Predictions of a model fitted to DFT for known or invented materials:

ML-DFT (r2SCAN) run on Re₃Y on a-ZrO₂ (remark: a learned potential made the glass) finished: rigid work of separation = 3.60 J/m²
ML-DFT (r2SCAN) run on crystalline WZrC2 on amorphous SiO2 (remark: a learned potential made the glass) finished: rigid work of separation = 1.04 J/m²
ML-DFT (r2SCAN) run on Ag₃V on a-Al₂O₃ (remark: a learned potential made the glass) finished: rigid work of separation = 0.69 J/m²
ML-DFT (r2SCAN) run on TaHf on a-SiO₂ (remark: a learned potential made the glass) finished: rigid work of separation = 3.11 J/m²
ML-DFT (r2SCAN) run on HfNi on a-HfO₂, with 2 interfacial O atoms per nm² (remark: a learned potential made the glass) finished: rigid work of separation = 3.89 J/m²
ML-DFT (r2SCAN) run on LaZn on a-SiO₂ (remark: a learned potential made the glass) finished: rigid work of separation = 2.31 J/m²
ML-DFT (r2SCAN) run on crystalline Co3ZrC4 on amorphous ZrO2 (remark: a learned potential made the glass) finished: rigid work of separation = 2.40 J/m²
ML-DFT (r2SCAN) run on crystalline Zr₃Mo on a-Al₂O₃ (remark: a learned potential made the glass) finished: rigid work of separation = 3.84 J/m²
ML-DFT (r2SCAN) run on Ta3Cr on amorphous ZrO2 (remark: a learned potential made the glass) finished: rigid work of separation = 3.57 J/m²
ML-DFT (r2SCAN) run on CaSn on a-HfO₂ (remark: a learned potential made the glass) finished: rigid work of separation = 2.24 J/m²
ML-DFT (r2SCAN) run on crystalline VW on a-Al₂O₃, with 2 interfacial O atoms per nm² (remark: a learned potential made the glass) finished: rigid work of separation = 2.47 J/m²
ML-DFT (r2SCAN) run on crystalline V₃WN₄ on a-ZrO₂, with 4.5 interfacial O atoms per nm² (remark: a learned potential made the glass) finished: rigid work of separation = 3.86 J/m²
ML-DFT (r2SCAN) run on CrNi on a-Al₂O₃, with 7 interfacial O atoms per nm² (remark: a learned potential made the glass) finished: rigid work of separation = 1.84 J/m²
ML-DFT (r2SCAN) run on Nb₃Al on a-Al₂O₃, with 2 interfacial O atoms per nm² (remark: a learned potential made the glass) finished: rigid work of separation = 2.31 J/m²
ML-DFT (r2SCAN) run on Ba₃Sn on a-Al₂O₃ (remark: a learned potential made the glass) finished: rigid work of separation = 2.21 J/m²
ML-DFT (r2SCAN) run on Tc₃Ni on a-ZrO₂ (remark: a learned potential made the glass) finished: rigid work of separation = 2.49 J/m²